Estimates, from a fitted model

ML-estimated point of fusion [K]:
Cs2NaP | 775
FI | 352
Rb3TbI6 (space group No. 225) | 951
S0.78Se0.22 | 381
Nb0.15Ti0.85Se2 | 1424
Li3AsBr6 | 538
ScI7S | 545
Cs2Ta | 688
Nb3Tl7 | 1122
KBi2I6Cl | 641
RbBaF3 | 1299
As3Sr | 1198
K3LaF6 | 1242
Mg1.007Sb0.048Bi0.001Te0.945 | 1392
TaMg | 1683
HfFe | 2116